Mn2NiCuSb2 (R3m) by ML-r2SCAN meta-GGA => spin polarization of the current 97 %
Zn20Cr2La (Fd-3m) by ML-r2SCAN meta-GGA => spin polarization of the current 5 %
Sr6MgFe2WO14 (P4/n) by ML-r²SCAN+U => spin polarization of the current 100 %
La8Fe3Co5Ni9Pt3 (Pnma) by ML-r2SCAN meta-GGA => spin polarization of the current 32 %